Rough figures, taken from calculations and perturbed at random

monoclinic Ga2O3, substitutional Al on the Ga site and one N atom in place of a host O atom on neighbouring sites
functional: approximate HSE06
remark: Al_Ga–N_O(+3) has rearranged away from the named sites
+3/+1 thermodynamic level (from VBM): 0.89 eV

HfZrO4 (Pc), Sc on Hf's site next to interstitial H, an ordered alloy
functional: approximate HSE06
+1/0 charge-state transition energy above the VBM: 0.62 eV

diamond, Al on C's site next to Be on C's site
functional: approximate HSE06
energy of the +1/0 transition above the valence band top: 0.59 eV

polar orthorhombic HfO2, C on O's site next to Sr on Hf's site
functional: approximate HSE06
(+1/0) level measured from the valence band maximum: 3.16 eV

theta-Al2O3, Mg_Al-V_O complex
functional: approximate HSE06
ε(+1/-1) − E_V: 3.9 eV

InGaZnO4 (P2/m), nearest-neighbour pair of Mg at a site normally held by Zn and N occupying one O site, an ordered alloy
functional: approximate HSE06
remark: Mg_Zn–N_O(+4) has rearranged away from the named sites; Mg_Zn–N_O(+4) may not be converged
ε(+4/0) − E_V: 1.28 eV

zinc-blende GaAs (F-43m), complex of substitutional Be on the Ga site and the Ga vacancy at nearest-neighbour separation
functional: approximate HSE06
remark: Be_Ga–v_Ga(0) can rearrange into a lower defect; the host may rearrange around Be_Ga–v_Ga(0); Be_Ga–v_Ga can rearrange into a lower defect
ε(0/-1) referenced to the valence band edge: 0.26 eV

rutile GeO2 (P42/mnm), nearest-neighbor pair of substitutional N on the O sublattice and Al at a Ge site
functional: approximate HSE06
remark: Al_Ge–N_O(+4) may not be converged; Al_Ge–N_O(+3) has rearranged away from the named sites
+4/+3 thermodynamic level (from VBM): 1.23 eV

SiGe, ordered as zinc blende (the real alloy is random), single Sb atom replacing Si and P on the Ge sublattice on neighbouring sites
functional: approximate HSE06
remark: P_Ge–Sb_Si(+2) can rearrange into a lower defect
thermodynamic +2/+1 level above the valence band: 1.01 eV

bulk hexagonal BN, first-neighbour pair formed by a vacancy on the B sublattice and substitutional Be on the B site
functional: approximate HSE06
remark: Be_B–v_B can rearrange into a lower defect
transition level above valence band (-1/-2): 3.2 eV

bixbyite Y2O3, H atom at an interstitial site beside a Si_Y substitution
functional: approximate HSE06
remark: Si_Y–H_i(-2) has rearranged away from the named sites
transition level above valence band (0/-2): 5.3 eV

hafnon, HfSiO4, P_Si-H_i complex
functional: approximate HSE06
+2/0 level, VBM-referenced: 4.26 eV

3C-SiC (F-43m), complex of the H interstitial and the C vacancy at nearest-neighbour separation
functional: approximate HSE06
remark: the atom fills the vacancy
transition level for +3/+1 relative to the VBM: 1.2 eV